Rough figures, taken from calculations and perturbed at random

θ-Al2O3, complex of the O vacancy and a vacant O site / approximate HSE06 / binding energy with pair and constituents neutral: 0.13 eV
β-Ga2O3, 1NN complex of Zn on the Ga sublattice with a single Ca atom replacing Ga / approximate HSE06 / ε(-1/-2) referenced to the valence band edge: 2 eV
monoclinic ZrO2, Ti on the Zr site next to a F_i interstitial / approximate HSE06 (remark: Ti_Zr–F_i(+1) can rearrange into a lower defect; Ti_Zr–F_i(+1) is lower with its parts further apart; the host may rearrange around Ti_Zr–F_i(+1); a lower state of Ti_Zr–F_i(+1) may be missing; Ti_Zr–F_i can rearrange into a lower defect; F_i(+1) can rearrange into a lower defect; F_i can rearrange into a lower defect) / reaction energy gain for Ti_Zr(0) + F_i(+1) → Ti_Zr–F_i(+1): -0.32 eV
Hf0.5Zr0.5O2 in hafnia's polar orthorhombic form, with Hf and Zr in alternate (001) planes, Ga on Hf's site next to Y on Hf's site / approximate HSE06 (remark: the host may rearrange around Ga_Hf–Y_Hf(+2); the host may rearrange around Ga_Hf–Y_Hf(+1)) / ε(+2/+1) − E_V: 0.48 eV
diamond cubic Si in Fd-3m, Sb_Si-H_i complex / approximate HSE06 / pair binding energy for a Fermi level at the valence band's top: -0.54 eV
rhombohedral LaAlO3, interstitial H / approximate HSE06 / +1/-1 level, VBM-referenced: 4.42 eV
hafnon, HfSiO4, +2 state of Cu on interstitial sites, unpaired electrons: 1 / approximate r2SCAN / migration barrier (along [0 0 1]): 0.39 eV
rutile SnO2 in P42/mnm, Nb on Sn's site next to Zn on Sn's site / approximate HSE06 / fixed-charge binding energy for Nb_Sn(+1) + Zn_Sn(0) → Nb_Sn–Zn_Sn(+1): 0.49 eV
bixbyite In2O3, Ti on In's site next to a vacancy of In / approximate HSE06 (remark: the host may rearrange around Ti_In–v_In(+2); the host may rearrange around Ti_In–v_In(+1)) / +2/+1 level below the conduction band minimum: 1.98 eV
cubic Y2O3 in Ia-3, Si substituting for Y next to the Zr_Y substitutional defect / approximate HSE06 / energy released by the reaction Si_Y(-1) + Zr_Y(-1) → Si_Y–Zr_Y(-2): 0.38 eV
TiO2, interstitial B atom carrying total charge +3, rutile / approximate r2SCAN / migration energy (along [0 0 1]): 0.98 eV
low quartz (SiO2), B atom occupying a Si site paired with Ga substituting for Si / approximate HSE06 (remark: the host may rearrange around B_Si–Ga_Si(0)) / complex binding energy with E_F at the valence band's top: 0.66 eV
4H-SiC, Sc_Si-O_i complex / approximate HSE06 / (+1/0) level measured from the valence band maximum: 0.44 eV
hexagonal GaN, interstitial Be atom in the first coordination shell of the Mg-on-Ga substitution / approximate HSE06 / binding energy associated with Mg_Ga(-1) + Be_i(+2) → Mg_Ga–Be_i(+1): 0.99 eV
AlAs in F-43m, vacancy-mediated sulfur diffusion, zinc-blende, on As's site, paired with a vacancy of As, charge +2 / approximate r2SCAN (remark: The guest and the vacancy have formal charges of one sign, so they may repel, and be kept together only by the definition) / migration barrier (in all three dimensions): 2.11 eV
hexagonal La2O3, F in place of one O atom paired with substitutional N on the O sublattice / approximate HSE06 (remark: F_O–N_O(+2) has rearranged away from the named sites; the host may rearrange around F_O–N_O(+2); F_O–N_O(+1) is lower with its parts further apart) / +2/+1 level, VBM-referenced: 1.32 eV
rock-salt MgO, substitutional B on the Mg site directly beside one Ti atom in place of a host Mg atom / approximate HSE06 (remark: B_Mg–Ti_Mg can rearrange into a lower defect) / binding energy (positive if they attract) (between neutral defects): 0.53 eV
WS2 in P63/mmc, diffusing N interstitials, q = 0, bulk 2H, unpaired electrons: 1 / approximate r2SCAN / migration barrier (within the (0 0 1) plane): 2.49 eV
HfO2 in Pca21, Mg-on-Hf substitution next to N substituting for O / approximate HSE06 (remark: the host may rearrange around Mg_Hf–N_O(0)) / pair binding energy (Mg_Hf(-2) + N_O(+2) → Mg_Hf–N_O(0)): 1.37 eV
wurtzite AlN in P63mc, C substituting for N next to a H_i interstitial / approximate HSE06 (remark: C_N–H_i(+4) may not be converged) / defect-pair binding energy for C_N(+3) + H_i(+1) → C_N–H_i(+4): 0.3 eV
β-Si3N4 in P63/m, Ge occupying one Si site paired with a vacancy on the Si sublattice at nearest-neighbour distance / approximate HSE06 (remark: Ge_Si–v_Si can rearrange into a lower defect; v_Si can rearrange into a lower defect) / binding energy (attraction positive) for Ge_Si(0) + v_Si(-1) → Ge_Si–v_Si(-1): 0.3 eV
zinc-blende GaAs in F-43m, In_Ga-Sn_Ga pair / approximate HSE06 / binding energy for all-neutral constituents: -0.33 eV
C-type Sc2O3, V_O-H_i pair / approximate HSE06 (remark: at or just beyond a band edge in HSE06) / transition level above valence band (-1/-2): 5.33 eV
BAs in F-43m, -3 state of Al on the B site paired with a B vacancy, zinc-blende / approximate HSE06 (remark: The r2SCAN search in 216 sites also met a path whose top is at only about 3.4 eV) / activation energy for migration (in all three dimensions): 3.83 eV
zinc-blende GaP in F-43m, first-neighbour pair formed by the Ga monovacancy and the P monovacancy / approximate HSE06 / transition level above valence band (0/-2): 0.83 eV
zinc-blende InP, complex of a S atom occupying a P site and Sn in place of one In atom / approximate HSE06 / binding energy (positive if they attract) (Fermi level at mid-gap): -0.41 eV
litharge-type SnO, interstitial La atom in charge state +3 / approximate r2SCAN (remark: In r2SCAN a form with the displaced host atom further from the guest, or the host further rearranged, lies up to 0.3 eV below the lowest compact form) / migration barrier (within the (0 0 1) plane): 1.77 eV
tetragonal SrTiO3 in I4/mcm, F_O-Mg_Ti pair / approximate HSE06 (remark: sensitive to the host's soft mode; the perfect host can distort, which the reference lacks) / pair binding energy for a Fermi level at mid-gap: 0.37 eV
zinc-blende ZnSe, Al at a site normally held by Zn paired with a vacancy on the Se sublattice at nearest-neighbour distance / approximate HSE06 / binding energy (Fermi level at the valence band's top): -1.36 eV
orthorhombic Si2N2O, nearest-neighbor pair of a Si vacancy and an O vacancy / approximate HSE06 (remark: v_Si can rearrange into a lower defect) / reaction energy gain for v_O(0) + v_Si(-1) → v_O–v_Si(-1): 3.64 eV
cubic BN, interstitially diffusing As [+5] / approximate HSE06 (remark: In r2SCAN a form with the displaced host atom further from the guest, or the host further rearranged, lies up to 1.0 eV below the lowest compact form) / kinetic barrier to long-range diffusion (in all three dimensions): 7.42 eV
LiTaO3 in R3c, -3 state of N(i), rhombohedral / approximate r2SCAN / activation energy for migration (in all three dimensions): 1.28 eV